# Surrogate-model predictions (not simulated directly)

With ML-HSE06 + spin-orbit coupling, we obtain for Hg0.25Mg0.75S0.5625Te0.4375/InP on a (001) AlAs0.375Sb0.625 substrate (remark: this method failed a lab check) an electron barrier from the first layer into the second of -0.3 eV.